Estimated by a model fitted to DFT

At the ML-estimated r²SCAN+rVV10 level, the Cmcm ScSi (001)/Pnnm CaCl2 (100) interface (remark: this method failed a lab check: work of separation) shows an interface separation energy of 0.65 J/m².
At the ML-estimated r²SCAN+rVV10 level, the Fd-3m ScNi2 (110)/P6_3/mmc Ta2GaC (0001) interface shows an interface separation energy of 4.87 J/m².
According to ML-estimated r²SCAN+rVV10, P4/mmm CuAu(110) on P-62m CaAgAs(10-10) (remark: this method failed a lab check: work of separation) has an interface separation energy of 2.31 J/m².
At the ML-estimated r²SCAN+rVV10 level, the Im-3m Mo (110)/P4_2/mnm CrO2 (110) interface shows an interface separation energy of 3.02 J/m².